Output of a DFT surrogate for real and hypothetical materials

crystal	space group	system	functional	remark	result
Pt3Cd2In2	R-3m	-	ML-r2SCAN meta-GGA	-	formation energy per atom -0.5 eV/atom
BiOBr (001) covered by Y3Al5O12 (110)	-	-	ML-r2SCAN+rVV10	this method failed a lab check	work of interfacial separation 0.4 J/m²
YPt3/CdS (0001) interface	-	-	ML-r2SCAN meta-GGA	-	interface energy per unit area 0.0 J/m²
amorphous SiO2/HfO2 stack with an oxide layer whose cations are 75% gadolinium and 25% bismuth	-	-	ML-r2SCAN meta-GGA	a learned potential made the glass; this method failed a lab check; the HfO2 is largely crystalline	gate threshold voltage shift -0.57 V
TiZn16Zr8Si7P32	P-4	-	ML-r2SCANh	-	predicted band gap E_g 1.1 eV
magnesium cadmium manganese sulfide Mg2CdMnS4	I-42m	T/K = 300	ML-r2SCAN meta-GGA	-	lattice thermal conductivity κ_pure of isotopically pure material 12 W/m-K
HgV2O6	Pbcn	(010) surface	ML-r2SCAN meta-GGA	-	ionisation energy 8.2 eV
intermetallic TaNb2Sn6	P6222	migration of the Sn vacancy, path: the easiest	ML-r2SCAN on a learned potential's paths	-	diffusion barrier 0.5 eV
TlGeTe(0001) slab	R-3m	-	an ML model of the study of adsorption in HSE06+D4 (starting from r2SCAN's structures)	-	C adsorption energy (HSE06+D4) 4.8 eV
GaAsP (37.5% P)/ZnCdSe (81.25% Zn) heterojunction, coherently strained to (001)-oriented GaAs	-	-	ML-HSE06 with spin–orbit coupling	this method failed a lab check	conduction band offset E_c(Zn0.8125Cd0.1875Se) − E_c(GaAs0.625P0.375) -0.3 eV
Sr4P2Te	I-42d	T/K = 300	ML-r2SCAN+rVV10	-	lattice thermal conductivity κ_pure of isotopically pure material 1.5 W/m-K
copper antimonide Cu3Sb	I-43d	(110)-oriented surface	an ML model of the study of adsorption in HSE06 (starting from r2SCAN+rVV10's structures)	-	CO adsorption energy (HSE06) -0.9 eV
B13Co59Ti18W10 glass	-	-	ML-r2SCAN meta-GGA	a learned potential made the glass	energy of formation 0.0 eV/atom
ordered CoIn0.5Ga0.5(100) slab	P4/mmm	-	ML-DFT (PBEsol)	-	workfunction 4.4 eV
Au (111) on top of CaMoO4 (112) (scheelite type)	-	-	ML-r2SCAN+rVV10 with HSE06 band edges	-	electron barrier height 1.4 eV
Te14Pt4Au3	Cm	-	ML-r2SCAN meta-GGA	-	electron-phonon resistivity at 300 K 65 uOhm cm